A fitted model's guesses for known or invented materials

| Compound | Symmetry | Functional | Remark | Result |
|---|---|---|---|---|
| glassy Se-As-Sb-Te (28 at.% As, 20 at.% Sb and 17 at.% Te, balance Se) | - | ML-DFT-HSE06 | a learned potential made the glass | predicted Eg excluding tail states 1.69 eV |
| Y2Pt3Zn9 | Cmcm | ML-DFT-r2SCAN | - | predicted Eg 0.00 eV |